Surrogate-model predictions

## o-HfO2 [Pca2_1], I–Zr defect pair (I_O–Zr_Hf)
ML-estimated HSE06 results
pair binding energy (> 0 is attractive) for neutral pair from neutral constituents: 0.27 eV